Output of a DFT surrogate for possibly hypothetical materials (not simulated directly)

At the ML-HSE06 level, Cl2 F5 K3 Mn2 (I4/mmm, no. 139) shows a predicted bandgap of 5.51 eV.
At the ML-G0W0 with spin-orbit coupling level, Bi1 Ge4 In12 P15 (I-43m, no. 217) shows a predicted bandgap of 0.87 eV.
At the ML model of an optimally tuned hybrid with spin-orbit coupling level, Al3W5Se11S2 (C2) shows a predicted bandgap of 1.46 eV.
According to ML-HSE06+D3, As1 Ba2 Br1 (Pca21, no. 29) has a predicted bandgap of 1.71 eV.
According to ML-HSE06, O12 Pb2 Sr1 Te2 Zn1 (P-3, no. 147) has a predicted bandgap of 2.90 eV.
According to ML-HSE06, I1 In1 Mo1 Pb1 (R3m, no. 160) has a predicted bandgap of 0.33 eV.
According to ML-HSE06, GaAl4Sb5 (Cmc21) has a predicted bandgap of 1.53 eV.
According to ML-HSE06, ordered Ba3BiSb0.5P0.5 (R-3c, no. 167) has a predicted bandgap of 1.12 eV.